Task: estimate the ML-r2SCAN+rVV10 result for amorphous Sr43Bi42Ta15 oxide (remark: a learned potential made the glass).
Answer: energy of formation -2.38 eV per atom

Task: estimate the ML-DFT-r2SCAN result for Zr–Pt–Ti–N glass (44 at.% Zr, 37 at.% Pt, 6 at.% Ti and 13 at.% N) (remark: a learned potential made the glass).
Answer: energy of formation -1.07 eV per atom

Task: estimate the ML-r2SCAN+rVV10 result for Zn0.51W0.31Ta0.1Mg0.08Ox glass (remark: a learned potential made the glass).
Answer: energy of formation -2.16 eV per atom

Task: estimate the ML-r2SCAN+rVV10 result for amorphous Zr64Nb27La9 oxide (remark: a learned potential made the glass).
Answer: energy of formation -3.45 eV per atom

Task: estimate the ML-r2SCAN+rVV10 result for silicon-boron-nitrogen glass (84 at.% Si, 8 at.% B and 8 at.% N, mass density 2.525 g cm⁻³) (remark: a learned potential made the glass).
Answer: energy of formation 0.16 eV per atom

Task: estimate the ML-r2SCAN+rVV10 result for amorphous Ga6Se94 (remark: a learned potential made the glass).
Answer: energy of formation 0.01 eV per atom

Task: estimate the ML-r2SCAN+rVV10 result for Te0.43Ta0.31Mg0.26Ox glass (remark: a learned potential made the glass).
Answer: energy of formation -2.21 eV per atom

Task: estimate the ML-r2SCAN+rVV10 result for Mg–Sb glass (84 at.% Mg and 16 at.% Sb, mass density 2.589 g cm⁻³) (remark: a learned potential made the glass).
Answer: energy of formation 0.01 eV per atom